junction between SrSn$_{0.25}$Zr$_{0.75}$O$_3$ and LaY$_{0.75}$Sc$_{0.25}$O$_3$ grown on BaSnO$_3$(001)
functional: an ML model of a dielectric-dependent hybrid with spin–orbit coupling
remark: this method failed a lab check
conduction-band edge of LaSc$_{0.25}$Y$_{0.75}$O$_3$ above that of SrZr$_{0.75}$Sn$_{0.25}$O$_3$: 1.0 eV

junction between La$_{0.5}$Y$_{0.5}$Al$_{0.75}$Sc$_{0.25}$O$_3$ and LaInO$_3$ grown on KTaO$_3$(001)
functional: an ML model of a dielectric-dependent hybrid with spin–orbit coupling
remark: this method failed a lab check
conduction-band edge of LaInO$_3$ above that of La$_{0.5}$Y$_{0.5}$Al$_{0.75}$Sc$_{0.25}$O$_3$: -1.4 eV

junction between AgSbO$_3$ and NaSbO$_3$ grown on GdScO$_3$(001)
functional: an ML model of a dielectric-dependent hybrid with spin–orbit coupling
remark: this method failed a lab check
conduction-band edge of NaSbO$_3$ above that of AgSbO$_3$: 0.7 eV

junction between β-Ga$_{1.5}$In$_{0.5}$O$_3$ and β-AlGa$_{0.5}$In$_{0.5}$O$_3$ grown on β-Ga$_2$O$_3$($\bar{2}$01)
functional: an ML model of a dielectric-dependent hybrid with spin–orbit coupling
remark: this method failed a lab check
conduction-band edge of β-AlIn$_{0.5}$Ga$_{0.5}$O$_3$ above that of β-In$_{0.5}$Ga$_{1.5}$O$_3$: 0.4 eV